Surrogate-model predictions

When the Mg_Al–Sn_Al pair in α-Al2O3 (space group R-3c) is calculated with ML-HSE06, the Eb (Mg_Al^× + Sn_Al^• → (Mg_Al–Sn_Al)^•, energy released on pairing) is 0.15 eV.